crystal & space group & case & functional & remark & result \\
\hline
Bi$_7$Nb$_8$LaO$_{32}$ & No. 160 & antisite Nb on the Bi sublattice ($\mathrm{Nb_{Bi}}$) & ML-r2SCAN with HSE06 band edges & further charges may be stable & transition level above valence band (+1/0) 3.47 eV \\
NiTeO$_4$ & No. 164 & - & ML-r2SCAN+U & - & bulk modulus 69 GPa \\